Estimates for ideal, clean interfaces

We ran ML-estimated r2SCAN+rVV10 on Pnma HfSi(110) on Pm-3m K3AuO(100) (remark: this method failed a lab check: work of separation) and found that its work of separation is 0.82 J/m².

We ran ML-estimated r2SCAN+rVV10 on the hexagonal Tm(101̄0)/orthorhombic GeS(100) interface (remark: this method failed a lab check: work of separation) and found that its work of separation is 2.81 J/m².

When the α-Ti₃AlC₂(0001)/hexagonal HfB₂(0001) interface is calculated with ML-estimated r2SCAN+rVV10, the work of separation is 7.8 J/m².

When the fcc Au(110)/cubic K₂SnCl₆(110) interface is calculated with ML-estimated r2SCAN+rVV10 (remark: this method failed a lab check: work of separation), the work of separation is 0.34 J/m².

We ran ML-estimated r2SCAN+rVV10 on P63/mmc Ti3AlC2(0001) on P-31m Ta2N(0001) and found that its work of separation is 6.16 J/m².

When Fm-3m ZrC(100) on Fm-3m Pt(100) is calculated with ML-estimated r2SCAN+rVV10, the work of separation is 3.97 J/m².

When the tetragonal MnAl(201)/monoclinic PrCuS₂(001) interface is calculated with ML-estimated r2SCAN+rVV10 (remark: this method failed a lab check: work of separation), the work of separation is 1.71 J/m².

We ran ML-estimated r2SCAN+rVV10 on the cubic Rb₂S(110)/orthorhombic YAlO₃(001) interface and found that its work of separation is 0.78 J/m².